Surrogate-model predictions for materials that may not exist (not calculations)

crystal & symmetry & system & theory & remark & result \\
\hline
cubic intermetallic HfTiV$_4$ & F$\bar{4}$3m, #216 & - & ML-DFT (r2SCAN) & - & energy of formation 0.1 eV/atom \\
tetragonal zirconium titanium silicide (ZrTiSi) & I4/mmm, #139 & - & ML-DFT-PBEsol & - & energy of formation -0.8 eV/atom \\
LaCo3Sb4O12 & R32 & - & ML-r2SCAN+U & without LO-TO splitting & top optical phonon 760 cm-1 \\
tetragonal yttrium iron boride (YFe$_2$B$_2$) & I4/mmm, #139 & (103) facet & ML-DFT (r2SCAN) & - & work function 3.7 eV \\